Estimates, from a fitted model

ML-estimated Debye temperature [K]
NbOs2C2: 397
Ta5AlGe2: 327
Ni$_{0.22}$Co$_{0.78}$: 455
SrGa0.85B0.15CuTe3 [Cmcm]: 181
Pb$_{0.8}$Sn$_{0.3}$Se$_{0.7}$Te$_{0.2}$: 175
cubic MgO$_{13}$ [Fm$\bar{3}$c, no. 226]: 293
TaPPt$_4$: 231
GaZn$_2$S$_3$: 319
SmNi₀.₇₈Bi₁.₈₈As₀.₂: 188
AlInDy: 269